Estimated by a model fitted to DFT

estimated r2SCAN+rVV10 run on ZrTe(10-10) covered by Al(111) finished: work of separation per unit area = 0.6 J/m²
estimated r2SCAN+rVV10 run on I4/mcm Zr2Si(101) on Cmcm CrB(111) finished: work of separation per unit area = 3.7 J/m²
estimated r2SCAN+rVV10 run on Y2Si2O7(010) covered by Ta(110) (remark: this method failed a lab check: work of separation) finished: work of separation per unit area = 1.4 J/m²
estimated r2SCAN+rVV10 run on PbSe(111) covered by ZrSe2(0001) finished: work of separation per unit area = 0.3 J/m²
estimated r2SCAN+rVV10 run on NiSi2(111) covered by Zn(0001) finished: work of separation per unit area = 1.6 J/m²
estimated r2SCAN+rVV10 run on SrHCl(001) covered by TiN(100) (remark: this method failed a lab check: work of separation) finished: work of separation per unit area = 0.5 J/m²
estimated r2SCAN+rVV10 run on Fd-3m HfW2(111) on P-6m2 LiPd(0001) finished: work of separation per unit area = 4.4 J/m²
estimated r2SCAN+rVV10 run on Co(0001) coating on CeO2(110) (remark: this method failed a lab check: a work of adhesion's change between two substrates) finished: interface separation energy = 1.6 J/m²
estimated r2SCAN+rVV10 run on Fm-3m Pd(110) on P42/mnm MoO2(101) finished: work of separation per unit area = 2.5 J/m²
estimated r2SCAN+rVV10 run on Nb(110) coating on NiGe(210) (remark: this method has passed no lab check, and failed one on pairs that react) finished: interface separation energy = 3.4 J/m²
estimated r2SCAN+rVV10 run on GaAs(110) covered by PdHg(110) (remark: this method failed a lab check: work of separation) finished: work of separation per unit area = 1.1 J/m²
estimated r2SCAN+rVV10 run on Pt(100) covered by Zr5Te6(10-11) finished: work of separation per unit area = 3 J/m²
estimated r2SCAN+rVV10 run on I41/amd YSi2(103) on P6/mmm ThNi2(10-10) finished: work of separation per unit area = 4.1 J/m²
estimated r2SCAN+rVV10 run on Zr2Ni(110) covered by Ti3AlN(111) finished: work of separation per unit area = 3.8 J/m²
estimated r2SCAN+rVV10 run on Ba(110) coating on LaAlO3(11−20) (remark: this method failed a lab check: a work of adhesion's change between two substrates) finished: interface separation energy = 0.9 J/m²
estimated r2SCAN+rVV10 run on P4/mmm MnPd(001) on P4/nmm ZrSiSe(001) finished: work of separation per unit area = 1.4 J/m²